Estimated by a model fitted to DFT

Compound & Theory & Remark & Work of separation W$_{sep}$ [J/m2] \\
\hline
Fm$\bar{3}$m Cu(100)/Fm$\bar{3}$m Cs$_2$TeBr$_6$(100) junction & estimated r2SCAN+rVV10 & this method failed a lab check: work of separation & 0.33 \\
P-6m2 WC(10-11) on I-42m Zr3GeO8(101) & estimated r2SCAN+rVV10 & this method failed a lab check: work of separation & 2.41 \\
Im$\bar{3}$m Mo(110)/I4/mcm TlInSe$_2$(110) junction & estimated r2SCAN+rVV10 & this method failed a lab check: work of separation & 2.35 \\
P63mc PbI2(0001) [4H polytype] on P63/m Si3N4(0001) & estimated r2SCAN+rVV10 & - & 0.5 \\
Fm$\bar{3}$m CoSi$_2$(111)/R$\bar{3}$m Ba$_3$As$_2$O$_8$(0001) junction & estimated r2SCAN+rVV10 & this method failed a lab check: work of separation & 0.51 \\
R-3m Sb(0001) on P-3m1 PtSe2(0001) & estimated r2SCAN+rVV10 & - & 0.35 \\
Im$\bar{3}$m Nb(110)/F$\bar{4}$3m GaAs(110) junction & estimated r2SCAN+rVV10 & this method failed a lab check: work of separation & 2.49 \\
Cmce P(010)/I4/mmm Ba$_2$PbO$_4$(001) junction & estimated r2SCAN+rVV10 & - & 0.6 \\
Fm$\bar{3}$m Co$_2$MnGa(100)/Im$\bar{3}$m Cs(110) junction & estimated r2SCAN+rVV10 & - & 1.01 \\
Fm$\bar{3}$m NiSi$_2$(110)/Pnnm PtGe$_2$(010) junction & estimated r2SCAN+rVV10 & - & 1.89 \\
Fm$\bar{3}$m Cu(111)/Immm RbO(011) junction & estimated r2SCAN+rVV10 & this method failed a lab check: work of separation & 0.52 \\
Pm-3m ZrRh3(110) on Pm-3m Ca3PN(110) & estimated r2SCAN+rVV10 & this method failed a lab check: work of separation & 2.43 \\
Fm$\bar{3}$m LaS(100)/P6$_3$/mmc PdTe(10$\bar{1}$0) junction & estimated r2SCAN+rVV10 & - & 1.52 \\
Fm$\bar{3}$m HfN(100)/I4/mcm W$_5$Si$_3$(100) junction & estimated r2SCAN+rVV10 & - & 2 \\
P6$_3$/mmc Ru(0001)/P$\bar{3}$m1 BaMg$_2$Bi$_2$(0001) junction & estimated r2SCAN+rVV10 & this method failed a lab check: work of separation & 2.05 \\
Pnma Ni$_3$B(011)/Fd$\bar{3}$m YIr$_2$(110) junction & estimated r2SCAN+rVV10 & - & 5.06 \\
P63/mmc MoSe2(0001) on Fm-3m K2Te(111) & estimated r2SCAN+rVV10 & - & 0.26 \\
P4/nmm BaHI(001)/Pnma SrH$_2$(011) junction & estimated r2SCAN+rVV10 & - & 0.21 \\
Pm$\bar{3}$m ScPt$_3$(111)/C2/m Pt$_3$Si(110) junction & estimated r2SCAN+rVV10 & - & 3.96 \\
P6$_3$/mmc TiSe(10$\bar{1}$0)/I$\bar{4}$2d AgInSe$_2$(101) junction & estimated r2SCAN+rVV10 & this method failed a lab check: work of separation & 0.83 \\
Pbcn V$_2$C(110)/P$\bar{6}$m2 ZrTe(10$\bar{1}$1) junction & estimated r2SCAN+rVV10 & - & 3.25 \\
Fddd TiGe$_2$(010)/F$\bar{4}$3m CdS(100) junction & estimated r2SCAN+rVV10 & this method failed a lab check: work of separation & 1.38 \\
F$\bar{4}$3m GaP(100)/Fm$\bar{3}$m CdO(100) junction & estimated r2SCAN+rVV10 & - & 1.24 \\
Pnma GeS(100)/I$\bar{4}$ ZnAl$_2$Te$_4$(100) junction & estimated r2SCAN+rVV10 & - & 0.22 \\